Within ML-r2SCAN, orthorhombic Ga2PdLaSi [Imm2] is found to have an E_f of -0.78 eV per atom.
Within ML-r2SCAN+rVV10, a film of hexagonal PbI2(0001) on orthorhombic Cr3C2(001) (remark: this method failed a lab check) is found to have a W_sep of 0.94 J m-2.
Within ML-r2SCAN, a dilute solid solution of bismuth in hexagonal Hf [P63/mmc] is found to have an enthalpy of dissolution of the solute from its elemental form of -0.21 eV.
monoclinic CsHf6C2N4F21 [Cm] was studied in ML-r2SCANh, where its static dielectric constant κ equals 7.5.
amorphous Ga10Ge18Te61Se11 was studied in ML-r2SCAN+D3 (remark: a learned potential made the glass), where its estimated gap without tail states equals 1.01 eV.
tetragonal Ca2BiO6As [I4/mmm] was studied in ML-HSE06, where its optical dielectric constant equals 3.60.
Si migration by the interstitial mechanism in WSi2As4 [R3m] (charge: 2, path: the easiest) was studied in ML-r2SCAN on a learned potential's paths, where its migration barrier equals 0.60 eV.
Within ML-r2SCANh, tetragonal BeCdTe2 [I-42d] is found to have an E_f of -0.53 eV per atom.
an AgTaO3/YAlO3 heterostructure, (001) orientation, at the in-plane lattice constant of LaAlO3 was studied in an ML model of a dielectric-dependent hybrid + SOC (remark: this method failed a lab check), where its VBO (AgTaO3 − YAlO3) equals 1.17 eV.
Within ML-r2SCAN with HSE06's shift, amorphous Al22Y10Sb46Se22 (remark: a learned potential made the glass; this method failed a lab check) is found to have an estimated Tauc gap energy ET of 0.98 eV.
monoclinic RhCoSe4 [P2/m] was studied in ML-r2SCAN+rVV10, where its estimated band gap equals 0.00 eV.
Within ML-r2SCAN, the CaIr–a-HfSiO4 interface (remark: a learned potential made the glass) is found to have an unrelaxed W_sep of 2.05 J m-2.
KNaTaSbO6 [P-1] (at 300 K) was studied in ML-r2SCAN, where its lattice thermal conductivity κl in the absence of isotopic disorder equals 3.07 W/m-K.
Within ML-r2SCAN+rVV10 with HSE06 band edges, cubic RbCl(110) on top of rhombohedral Bi2Te3(0001) is found to have a VBO (RbCl − Bi2Te3) of -1.95 eV.
monoclinic ZrHf2Sc3 [P21/m] was studied in ML-r2SCAN, where its E_f equals 0.05 eV per atom.
ZnHfF5 [C2/c] was studied in ML-r2SCAN+U, where its estimated band gap equals 2.45 eV.